Calculated results with some random noise added

Task: estimate the approximate HSE06 result for a complex of Si at a site normally held by As and Si substituting for As at nearest-neighbour separation in zinc-blende GaAs.
Answer: fixed-charge binding energy for Si_As(-1) + Si_As(-1) + 2 h⁺ → Si_As–Si_As(0) 0.21 eV

Task: estimate the approximate HSE06 result for P on C's site next to interstitial C in 4H-SiC in P63mc (remark: P_C–C_i(0) is lower with its parts further apart).
Answer: thermodynamic charge transition level (0/-1) from the valence band 2.24 eV

Q: What does approximate HSE06 give for Ga on Hf's site next to N on O's site in Hf0.5Zr0.5O2 in hafnia's polar orthorhombic form, with Hf and Zr in alternate (001) planes?
A: The binding energy of the complex formed via Ga_Hf(-1) + N_O(+3) → Ga_Hf–N_O(+2) is 1.92 eV.

Q: What does approximate r2SCAN give for interstitial In atoms [+3] in hafnon, HfSiO4?
A: The migration barrier (along [0 0 1]) is 0.43 eV.